Neural-network predictions for materials that may not exist (not calculations)

CoZr on amorphous HfSiO4 by ML-r2SCAN (remark: a learned potential made the glass; this method failed a lab check) -> effective work function 3.87 eV
Pm-3m Pd3Sn(100)/F-43m zinc sulfide (110) stack by ML-r2SCAN+rVV10 with HSE06 band edges (remark: this method failed a lab check) -> n-type SBH 1.59 eV
Ag2HgSiS4 (space group #31), Ag vacancy migration, ion charge: 1, path: the easiest by ML-HSE06 on a learned potential's paths -> diffusion barrier 0.43 eV
molybdenum(110)/wolframite-type magnesium tungstate (−111) by ML-r2SCAN+rVV10 with HSE06 band edges -> n-type SBH 0.79 eV
largely disordered AuTi on amorphous Al2O3 with 4.5 O/nm² between them by ML-r2SCAN (remark: a learned potential made the glass) -> unrelaxed work of separation 2.74 J m⁻²
ZnHf2Te4 (space group #227) by ML-r2SCAN -> enthalpy of formation -0.73 eV/atom
SrLa3Ga2 (space group #26) by ML-r2SCAN -> estimated band gap 0.00 eV
Fm-3m scandium antimonide (100) on Fm-3m magnesium stannide (111) by ML-r2SCAN+rVV10 (remark: this method failed a lab check) -> W_sep 0.77 J m⁻²
BaSrCu2S3 (space group C2/c), Sr migration by the interstitial mechanism, charge: 1, path: the easiest by ML-HSE06 on a learned potential's paths -> diffusion barrier 0.85 eV
Ba3CaGeN4 (space group #190), (0001)-oriented surface by ML-r2SCAN -> ionization potential (IP) 1.83 eV
VPt12Zn3 (space group #123) by ML-r2SCAN -> rigidity modulus 87 GPa
Al0.0625Ga0.9375As/In0.1875Al0.75Ga0.0625As0.9375Sb0.0625 heterojunction, (001) orientation, at the in-plane lattice constant of GaAs by ML-HSE06+SOC (remark: this method failed a lab check) -> conduction band lineup (In0.1875Al0.75Ga0.0625As0.9375Sb0.0625 measured from Al0.0625Ga0.9375As) 0.12 eV
RuSO3 (space group P21/m) by ML-r2SCAN+rVV10 -> Tr(κL)/3 of the isotopically pure material at 300 K (BTE, r2SCAN functional) 8.6 W/(m K)
Y2Lu4Hf9N18 (space group P-1) by ML-HSE06 -> estimated band gap 1.56 eV
CdZn2MgS4 (space group #111), (110)-oriented surface by ML-r2SCAN+rVV10 -> surface energy γ 0.65 J m⁻²
amorphous Fe33Si31Ta22Zr14 oxynitride with 49% N by ML-r2SCAN (remark: a learned potential made the glass) -> DC dielectric constant 16.6
Li2SnSiS4 (space group #8) by ML-r2SCAN+rVV10 -> Tr(κL)/3 of the isotopically pure material at 300 K (BTE, r2SCAN functional) 1.40 W/(m K)
Co2Ga3 (space group #164) by ML-r2SCAN -> rigidity modulus 72 GPa
CoIr6Zn (space group C2/m) by ML-HSE06 -> estimated band gap 0.00 eV
In0.125Al0.8125Ga0.0625As0.125P0.875/In0.1875Al0.8125As0.0625P0.9375 heterojunction, (110) orientation, at the in-plane lattice constant of GaAs by ML-HSE06+SOC (remark: this method failed a lab check) -> conduction band lineup (In0.1875Al0.8125As0.0625P0.9375 measured from In0.125Al0.8125Ga0.0625As0.125P0.875) -0.01 eV
single-layer phosphorene on an iridium(111) electrode by ML-r2SCAN+rVV10 -> unrelaxed work of separation W_sep 3.42 J m⁻²
P212121 barium metasilicate (001)/Pmc21 ScAlN2(110) [wurtzite (10-10)] interface by ML-r2SCAN+rVV10 with HSE06 band edges -> valence band lineup (BaSiO3 measured from ScAlN2) -2.49 eV
amorphous SiO2–HfO2 dielectric stack incorporating a layer of Mg–Pr–O with cation fractions of 50% Mg and 50% Pr by ML-r2SCAN (remark: a learned potential made the glass; this method failed a lab check; the HfO2 is largely crystalline) -> Vt shift -0.495 V
Zr2Rh2GeSiAs2 (space group P-4m2) by ML-r2SCAN -> bulk elastic modulus 154 GPa
La2BeSe4 (space group P21), at 300 K by ML-r2SCAN -> isotopically pure lattice thermal conductivity 0.97 W/(m K)
crystalline WZr–zirconia interface by ML-r2SCAN (remark: a learned potential made the glass) -> unrelaxed work of separation 4.07 J m⁻²
Sn3TiO5 (space group #4), (001)-oriented surface by ML-r2SCAN -> surface energy γ 0.25 J m⁻²
Ti4SiCu3Cd2 (space group #99) by ML-r2SCAN -> bulk elastic modulus 120 GPa
Sr3Al22N24 (space group P-3m1) by ML-r2SCAN -> bulk elastic modulus 184 GPa
Ca4SiN4 (space group #14), S(N) center by ML-HSE06 (remark: further charges may be stable) -> (1+/0) donor level above the valence band 2.45 eV
LiPd6Pb (space group #225), (100)-oriented surface by ML-r2SCAN -> surface energy γ 1.34 J m⁻²
Ir4Rb2B3 (space group #38) by ML-r2SCAN -> bulk elastic modulus 83 GPa